Rough figures, taken from calculations and perturbed at random

We ran approximate DFT-HSE06 on a defect pair of substitutional beryllium on the gallium site and an antimony vacancy in gallium antimonide (GaSb) (remark: the host may rearrange around Be_Ga–v_Sb(-2); v_Sb(-1) can rearrange into a lower defect; v_Sb can rearrange into a lower defect) and found that its complex binding energy for EF at the CBM (isolated defects minus complex) is -0.11 eV.

We ran approximate DFT-HSE06 on a defect pair of substitutional silicon on the gallium site and substitutional tellurium on the phosphorus site in gallium phosphide (GaP) and found that its (0/+2) thermodynamic transition level above the valence band edge is 1.95 eV.

When a defect pair of substitutional tin on the hafnium site and a hafnium vacancy in monoclinic hafnium oxide (space group #14) is calculated with approximate DFT-HSE06 (remark: the host may rearrange around Sn_Hf–v_Hf(-2); Sn_Hf–v_Hf can rearrange into a lower defect; the host may rearrange around v_Hf(-2)), the complex binding energy for (Sn_Hf–V_Hf)′′ formed from Sn_Hf× + V_Hf′′ (isolated defects minus complex) is 0.4 eV.

When a defect pair of substitutional magnesium on the silicon site and a nitrogen vacancy in beta-silicon nitride is calculated with approximate DFT-HSE06, the complex binding energy for (Mg_Si–V_N)• formed from Mg_Si× + V_N• (isolated defects minus complex) is 3.49 eV.